Surrogate-model predictions

ML-predicted HSE06 predicts that Ta on Hf's site next to interstitial Na in HfZrO4 (Pc) (an ordered alloy) has a binding energy (positive if they attract) (between neutral defects) of 0.73 eV.

estimated HSE06 gives the first-neighbour pair formed by As substituting for Al and the Si-on-Al substitution in θ-Al2O3 a binding energy of the pair in charge state +2 of -0.45 eV.

ML-HSE06 gives the nearest-neighbour configuration of one Fe atom in an interstitial position and an extra Co atom between lattice sites in 2H-WS2 (P63/mmc) a pair binding energy at total charge +1 of 0.23 eV.

ML-HSE06 gives a nearest-neighbor pair of an extra, interstitial Cu atom and a Cr interstitial in baddeleyite-type HfO2 a binding energy (positive if they attract) (Cr_i(+2) + Cu_i(+2) → Cr_i–Cu_i(+4)) of -0.45 eV.

estimated HSE06 predicts that substitutional Ru on the Si sublattice beside a Bi_C substitution in 4H-SiC has an energy released by the reaction Bi_C(+1) + Ru_Si(0) → Bi_C–Ru_Si(+1) of 1.01 eV.

ML-estimated HSE06 predicts that a single Ga vacancy adjacent to a vacancy left by a missing Ga atom in wurtzite GaN has an equilibrium binding energy at the conduction band's bottom of -2.71 eV.

ML-HSE06 predicts that substitutional N on the O sublattice next to Ti in place of one In atom in bixbyite In2O3 has a complex binding energy, N_O(-1) + Ti_In(+1) → N_O–Ti_In(0) of 0.55 eV.

estimated HSE06 gives aluminum substituting for gallium paired with interstitial chlorine in beta-Ga2O3 (C2/m) a binding energy in the neutral charge state of 0.15 eV.